Neural-network predictions for real and hypothetical materials (not simulated directly):

ML-r²SCAN gives Sr8Zr7TaZn16Ge16 (Imm2) a ħω of the lowest plasmon of 14.1 eV.
ML-r²SCAN gives CaAlCdAg4 intermetallic (C2/m) a ħω of the lowest plasmon of 8.8 eV.
ML-r²SCAN predicts that Zr2Ir3Ga9 intermetallic (Cmcm) has a ħω of the lowest plasmon of 17.4 eV.
ML-r²SCAN gives Zr6RhY intermetallic (P2/m) a ħω of the lowest plasmon of 14.7 eV.
ML-r2SCAN+rVV10 predicts that La2CuBi4 intermetallic (P-4m2) has a ħω of the lowest plasmon of 13.1 eV.
ML-r²SCAN gives MgRh3Si2 (magnesium rhodium silicide) (P-3m1) a ħω of the lowest plasmon of 21.1 eV.
ML-r²SCAN predicts that HfZrZn3Fe9C7 (Pm) has a ħω of the lowest plasmon of 16.5 eV.
ML-r²SCAN gives Sr2RhGe3 (strontium rhodium germanide) (Fmmm) a ħω of the lowest plasmon of 12.9 eV.
ML-r²SCAN gives Y2RuPd intermetallic (Fm-3m) a ħω of the lowest plasmon of 11.1 eV.
ML-r²SCAN gives GdFe2SiC (Cmcm) a ħω of the lowest plasmon of 17.9 eV.
ML-r²SCAN predicts that Ti3Nb4Sn intermetallic (P4/mmm) has a ħω of the lowest plasmon of 18.4 eV.
ML-r²SCAN predicts that YbO4In (F-43m) has a ħω of the lowest plasmon of 5.6 eV.
ML-r²SCAN predicts that Sc8Al7CdNi16 (C2/m) has a ħω of the lowest plasmon of 14.5 eV.
ML-r²SCAN predicts that Ca9Sn14Bi7Ru6 intermetallic (P-43n) has a ħω of the lowest plasmon of 13.4 eV.
ML-r²SCAN gives DyMoAu (P4/nmm) a ħω of the lowest plasmon of 12.3 eV.
ML-r²SCAN gives Nb2RhPd intermetallic (P4/mmm) a ħω of the lowest plasmon of 11.4 eV.